Predictions of a model fitted to DFT for real and hypothetical materials:

We ran ML-r2SCAN+rVV10 on C20H22MnN12O4 (#2) and found that its electron effective mass m* is 7.5 m0. We ran ML-r²SCAN on the Ir3Ag/a-Al2O3 interface (remark: a learned potential made the glass; this method failed a lab check) and found that its eWF is 4.45 eV. We ran ML-r²SCAN on Y12MnZnSn4S28 (#2) and found that its hole effective mass m_p* is 12.2 m0. When CaCuV2O7 (#14) is calculated with ML-HSE06, the estimated band gap is 3.73 eV. We ran ML-r²SCAN on Tl in Pt at 800 K and found that its grain-boundary segregation free energy ΔG_seg is -0.42 eV. When Sr2Pt2Ga (#65) is calculated with ML-r²SCAN, the B_0 is 64 GPa. We ran ML-r2SCAN+rVV10 on Tl2MgSnTe4(2 1 0) (#10) and found that its surface energy is 0.34 J/m^2. We ran ML-r2SCAN+rVV10 with HSE06 band edges on CsS(101) contacted by Au(110) (remark: this method failed a lab check) and found that its n-type Schottky barrier height is 1.46 eV. When Ni2Cu3Ga (R3m) is calculated with ML-r²SCAN, the bulk resistivity at room temperature is 6.8 micro-ohm cm. When amorphous SrZrO3 on SiGe3 is calculated with ML-r2SCAN with hybrid band edges (remark: a learned potential made the glass; this method failed a lab check), the conduction band offset (SrZrO3 relative to SiGe3) is 2.17 eV. When NaMnFeO5 (#36) is calculated with ML-r²SCAN, the hole effective mass m_p* is 4.3 m0. We ran ML-r²SCAN on amorphous Ta54Si39Ti7 oxynitride with 10% N (remark: a learned potential made the glass) and found that its estimated E_g including tail states is 2.91 eV. When Y13Cd6Se5 (P4/nmm) is calculated with ML-r²SCAN, the B_0 is 64 GPa. We ran ML-r2SCAN+U on Li2MnW2O8 (#42) (at T = 300 K) and found that its phonon thermal conductivity of the isotopically pure crystal is 3.9 W/m-K. When a pair of Sc_Te and Te_Sc antisite defects in Sc5NiTe2 (#55) (charge: 0) is calculated with ML-r²SCAN, the energy required to interchange two atoms on nearby lattice sites is 2.65 eV. When Y4As2O9 (#55) is calculated with ML-r²SCAN (remark: without LO-TO splitting), the ω_max(Γ) is 834 cm^-1.